Machine-learning estimates, not calculations

[ML-HSE06] monoclinic HfO2, nearest-neighbor pair of P on the Hf site and Ca in place of one Hf atom: energy lowering upon pairing, Ca_Hf(-2) + P_Hf(+1) → Ca_Hf–P_Hf(-1) = 1.05 eV
[surrogate HSE06] diamond (C), complex of Si substituting for C and a C_i interstitial: binding energy (positive if they attract) (Si_C(0) + C_i(-2) → Si_C–C_i(-2)) = 2.79 eV
[ML-HSE06] β-Ga2O3, nearest-neighbor pair of Ba substituting for Ga and Ag on the Ga site: defect-pair binding energy for Ag_Ga(0) + Ba_Ga(0) → Ag_Ga–Ba_Ga(0) = 0.77 eV
[surrogate HSE06] 4H-SiC (space group P63mc), Cu_Si-Sc_C complex: binding energy of the complex formed via Cu_Si(-1) + Sc_C(+1) → Cu_Si–Sc_C(0) = 3.26 eV
[estimated HSE06] sapphire (Al2O3), first-neighbour pair formed by one W atom in place of a host Al atom and substitutional K on the Al site: binding energy (positive if they attract) (K_Al(-2) + W_Al(0) → K_Al–W_Al(-2)) = 0.29 eV
[estimated HSE06] wurtzite ZnO, Sb occupying one Zn site as a nearest neighbour of the Ge_Zn substitutional defect: association energy for Ge_Zn(+1) + Sb_Zn(+1) → Ge_Zn–Sb_Zn(+2) = -0.24 eV
[ML-HSE06] bixbyite In2O3, In_O substitutional defect with the Se-on-O substitution as its nearest neighbour: binding energy (positive if they attract) (In_O(+1) + Se_O(0) → In_O–Se_O(+1)) = 1.05 eV
[ML-predicted HSE06] alpha-quartz silicon dioxide (space group No. 154), As dopant on a Si site adjacent to an interstitial vanadium atom: pair binding energy (positive = bound) for (As_Si-vanadium_i)^3+ formed from As_Si^1+ + vanadium_i^2+ = -1.8 eV
[ML-HSE06] hexagonal La2O3, 1NN complex of substitutional N on the O site with Mg substituting for La: binding energy with the Fermi level at mid-gap = -0.14 eV
[ML-predicted HSE06] romarchite (SnO), Cd on Sn's site next to K on Sn's site: pair binding energy for a Fermi level at the valence band's top = 0.32 eV
[ML-estimated HSE06] monoclinic ZrO2, Sb replacing a Zr atom paired with an extra, interstitial N atom: fixed-charge binding energy for Sb_Zr(+1) + N_i(+3) → Sb_Zr–N_i(+4) = -0.08 eV
[surrogate HSE06] β-Si3N4 (space group P63/m), Zr occupying one Si site in the first coordination shell of a single Br atom replacing N: E_B (neutral) = 1.06 eV
[ML-HSE06] wurtzite GaN, Br on N's site next to In on Ga's site: binding energy (positive if they attract) (Br_N(0) + In_Ga(0) → Br_N–In_Ga(0)) = 0.14 eV
[ML-predicted HSE06] zinc-blende InP (space group F-43m), As_In-S_P pair: neutral complex dissociation energy = 0.71 eV
[estimated HSE06] 2H-WSe2, Cl-on-Se substitution and a single Ca atom replacing W on neighbouring sites: complex binding energy for total charge -2 = 1.98 eV
[ML-estimated HSE06] InGaZnO4 (space group P2/m), Fe_In-Na_i pair, an ordered alloy: complex binding energy, Fe_In(-1) + Na_i(+1) → Fe_In–Na_i(0) = 0.66 eV
[ML-predicted HSE06] HfZrO4 (space group Pc), La on Hf's site next to Re on Hf's site, an ordered alloy: binding energy, neutral complex from neutral partners = 3.28 eV
[ML-HSE06] diamond cubic Si (space group Fd-3m), one Cr atom in an interstitial position with Ag substituting for Si as its nearest neighbour: energy released by the reaction Ag_Si(0) + Cr_i(+1) → Ag_Si–Cr_i(+1) = 1.03 eV
[ML-estimated HSE06] zinc-blende GaAs, nearest-neighbor pair of an extra, interstitial Co atom and As replacing a Ga atom: binding energy of the complex formed via As_Ga(+1) + Co_i(+1) → As_Ga–Co_i(+2) = -0.25 eV
[ML-HSE06] zinc-blende ZnS (space group F-43m), C_S-Cd_Zn complex: binding energy with pair and constituents neutral = 0.47 eV
[surrogate HSE06] alpha-CaF2, vacancy left by a missing Ca atom immediately neighbouring As at a site normally held by Ca: fixed-charge binding energy for As_Ca(+3) + v_Ca(-2) → As_Ca–v_Ca(+1) = 2.7 eV
[estimated HSE06] bixbyite Sc2O3, interstitial H atom next to one Se atom in place of a host O atom: binding energy for all-neutral constituents = 0.45 eV
[estimated HSE06] anatase (TiO2), complex of lanthanum at a titanium site and the titanium vacancy: binding energy for E_F pinned at the conduction band's bottom = 0.12 eV
[ML-estimated HSE06] h-BN, C on B's site next to Si on N's site: charge-conserving binding energy for C_B(+1) + Si_N(-1) → C_B–Si_N(0) = 3.06 eV
[ML-predicted HSE06] cuprite Cu2O, complex of substitutional F on the O sublattice and O substituting for Cu: pair binding energy at total charge +1 = 1.3 eV
[surrogate HSE06] wurtzite BeO, Li atom at an interstitial site beside Y in place of one Be atom: binding energy when E_F lies at the conduction band's bottom = 1.32 eV
[ML-predicted HSE06] rutile SnO2, first-neighbour pair formed by an interstitial Ni atom and one Fe atom in an interstitial position: fixed-charge binding energy (q = +2) = 0.01 eV
[surrogate HSE06] wurtzite AlN (space group P63mc), first-neighbour pair formed by Zr occupying one Al site and the Si-on-N substitution: binding energy of the pair in charge state -2 = 0.18 eV
[ML-estimated HSE06] HfSiO4 (space group I41/amd), Cl_O substitution beside Al substituting for Si: energy lowering upon pairing, Al_Si(0) + Cl_O(+1) → Al_Si–Cl_O(+1) = 0.94 eV
[ML-estimated HSE06] bulk 2H-WS2, V_W-S_i complex: binding energy (positive if they attract) (v_W(-2) + S_i(0) → v_W–S_i(-2)) = 1.39 eV